## Fe6VSi in P3m1, (0001) surface
ML-RPBE results
N adsorption energy (RPBE): -0.89 eV